SiO2/HfO2 (amorphous, oxide dipole layer with Pm/U = 75/25) by ML-DFT-r2SCAN (remark: a learned potential made the glass; this method failed a lab check; the HfO2 is largely crystalline) -> Vth change -0.365 V
SiO2/HfO2 (amorphous, oxide dipole layer with Cs/Sc = 50/50) by ML-DFT-r2SCAN (remark: a learned potential made the glass; this method failed a lab check; the HfO2 is largely crystalline) -> Vth change -1.089 V